# ML estimates for real and hypothetical materials

Calculations on amorphous As0.17S0.83 with ML-r2SCAN+D3 (remark: a learned potential made the glass) yield an E_form of 0.0 eV atom⁻¹.